# A fitted model's guesses for materials that may not exist (not first-principles results)

compound  space group  method  high-frequency relative permittivity
Ra3ZnSc8F32  P1  ML-PBE0  2.2
bismuth aluminum oxide (Bi3AlO6)  No. 36  ML-r2SCANh  5.2